Estimated by a model fitted to DFT

a cubic TiW(110) [bcc (110)]/hexagonal ZrNi3(0001) junction was studied in ML-predicted r2SCAN+rVV10, where its work of separation equals 4.6 J/m².
Within ML-predicted r2SCAN+rVV10, a wurtzite-derived Zn2PN3(100)/M'-GdTaO4(001) junction is found to have a work of separation of 1.8 J/m².
Within ML-predicted r2SCAN+rVV10, a tetragonal Pd4S(100)/hexagonal MoSe2(0001) junction (remark: this method failed a lab check: work of separation) is found to have a work of separation of 1.2 J/m².
Within ML-predicted r2SCAN+rVV10, a cubic HoTl(110)/TaN(10-11) (P-62m) junction is found to have a work of separation of 2.7 J/m².
Within ML-predicted r2SCAN+rVV10, a cubic TiC(100)/rhombohedral LaCuO3(11-20) junction is found to have a work of separation of 2.7 J/m².
a tetragonal K2PtCl4(201)/trigonal SrMg2As2(10-11) junction was studied in ML-predicted r2SCAN+rVV10, where its work of separation equals 0.3 J/m².
Within ML-predicted r2SCAN+rVV10, a bcc Nb(111)/trigonal SiTe2(0001) junction is found to have a work of separation of 3.3 J/m².
a fcc Au(110)/cubic Li2Se(110) junction was studied in ML-predicted r2SCAN+rVV10 (remark: this method failed a lab check: work of separation), where its work of separation equals 1.1 J/m².
Within ML-predicted r2SCAN+rVV10, a half-Heusler YNiSb(110)/rhombohedral KNdS2(10-14) junction is found to have a work of separation of 0.9 J/m².
Within ML-predicted r2SCAN+rVV10, a cubic YMg(100)/orthorhombic YGe3(010) junction is found to have a work of separation of 2.9 J/m².
Within ML-predicted r2SCAN+rVV10, ThO2(110) (fluorite type) with a Nb(110) overlayer (remark: this method failed a lab check: a work of adhesion's change between two substrates) is found to have a work of separation of 1.4 J/m².
an orthorhombic PtSi(101)/hexagonal WC(10-11) junction was studied in ML-predicted r2SCAN+rVV10, where its work of separation equals 3.4 J/m².
a hexagonal TaSi2(10-11)/δ-Ni2Si(001) junction was studied in ML-predicted r2SCAN+rVV10, where its work of separation equals 3.7 J/m².
Within ML-predicted r2SCAN+rVV10, a cubic TaN(100)/cubic Fe4N(100) junction is found to have a work of separation of 3.2 J/m².
a hexagonal LaZn5(0001)/orthorhombic Si2N2O(100) junction was studied in ML-predicted r2SCAN+rVV10 (remark: this method failed a lab check: work of separation), where its work of separation equals 2.7 J/m².
P6/mmm La10Si8O3(10-10) on Fm-3m Ir(100) was studied in ML-predicted r2SCAN+rVV10, where its work of separation equals 4.3 J/m².
a cubic Mo3Si(100)/fcc Pd(100) junction was studied in ML-predicted r2SCAN+rVV10, where its work of separation equals 4.9 J/m².
Within ML-predicted r2SCAN+rVV10, Fm-3m SrO(100) on Fdd2 Ag2O3(010) is found to have a work of separation of 1.9 J/m².
a trigonal HfTe2(0001)/hexagonal V2AlC(0001) junction was studied in ML-predicted r2SCAN+rVV10, where its work of separation equals 1.7 J/m².
Within ML-predicted r2SCAN+rVV10, Fm-3m Fe3Al(110) on F-43m InP(110) (remark: this method failed a lab check: work of separation) is found to have a work of separation of 2.3 J/m².
CaO(001) (rock salt type) with an Al3Sc(111) overlayer was studied in ML-predicted r2SCAN+rVV10 (remark: this method failed a lab check: a work of adhesion's change between two substrates), where its work of separation equals 0.8 J/m².
Within ML-predicted r2SCAN+rVV10, an α-Ta(110)/orthorhombic LaAsTe(001) junction (remark: this method failed a lab check: work of separation) is found to have a work of separation of 1.8 J/m².
an α-W(111)/tetragonal WO3(001) junction was studied in ML-predicted r2SCAN+rVV10 (remark: this method failed a lab check: work of separation), where its work of separation equals 1.7 J/m².
F-43m ScNiBi(100) on P4/nmm BiOBr(001) was studied in ML-predicted r2SCAN+rVV10, where its work of separation equals 0.6 J/m².